crystal; functional; remark; result
diyttrium carbide/InAlAs2(001) contact; ML-DFT-r2SCAN; -; specific interfacial energy -1.64 J/m^2
ZnSTe (Te fraction 0.4375)/In0.1875Ga0.8125P0.5Sb0.5 heterojunction (substrate: GaP(001)); ML-HSE06 with spin–orbit coupling; this method failed a lab check; conduction band lineup (In0.1875Ga0.8125P0.5Sb0.5 measured from ZnS0.5625Te0.4375) -0.30 eV